## Al₀.₈₇₅Ga₀.₁₂₅P₀.₅₆₂₅Sb₀.₄₃₇₅/tin interface, (001) orientation, at the in-plane lattice constant of Si₀.₇₅Ge₀.₂₅
ML-HSE06 + spin-orbit coupling results
remark: this method failed a lab check
electron barrier from the first layer into the second: 0.07 eV